amorphous Fe37Y33B30 oxide was studied in ML-r2SCAN+rVV10 (remark: a learned potential made the glass), where its formation energy equals -2.92 eV per atom.
a-Fe0.65W0.13P0.22 was studied in ML-DFT (r2SCAN) (remark: a learned potential made the glass), where its formation energy equals -0.05 eV per atom.
non-crystalline Al0.41Te0.37Bi0.15Ba0.07O1.65 was studied in ML-r2SCAN+rVV10 (remark: a learned potential made the glass), where its formation energy equals -2.09 eV per atom.
non-crystalline Si0.55Se0.38S0.07 was studied in ML-r2SCAN+rVV10 (remark: a learned potential made the glass), where its formation energy equals -0.21 eV per atom.
Within ML-r2SCAN+rVV10, non-crystalline Ta0.68Zr0.32O2.34 (remark: a learned potential made the glass) is found to have a formation energy of -3.21 eV per atom.
amorphous Al54H46 at 1.848 g/cm³ was studied in ML-r2SCAN+rVV10 (remark: a learned potential made the glass), where its formation energy equals -0.08 eV per atom.
non-crystalline AlSiHfSrOxNy (Al:Si:Hf:Sr = 61:16:15:8, O:N = 78:22) was studied in ML-r2SCAN+rVV10 (remark: a learned potential made the glass), where its formation energy equals -2.81 eV per atom.
Within ML-r2SCAN+rVV10, non-crystalline Ta0.09As0.19Sb0.26Se0.46 (remark: a learned potential made the glass) is found to have a formation energy of -0.21 eV per atom.